These calculated values have been blurred a little, so none is exact

4H-SiC, H(i)-Si(C) complex | approximate DFT-HSE06 | pair binding energy (positive if bound) for Fermi level at the valence band maximum 0.2 eV
gallium phosphide GaP, v(P)-Zn(Ga) complex | approximate DFT-HSE06 (remark: v_P can rearrange into a lower defect) | pair binding energy (positive if bound) for neutral defects 2.48 eV
c-In2O3, W(In)-Ge(In) complex | approximate DFT-HSE06 | pair binding energy (positive if bound) for neutral defects -0.48 eV
hafnium oxide HfO2 (P2_1/c), interstitial Cu diffusion, monoclinic, q = +1 | approximate DFT-r2SCAN | migration barrier within the (1 0 0) plane 2.24 eV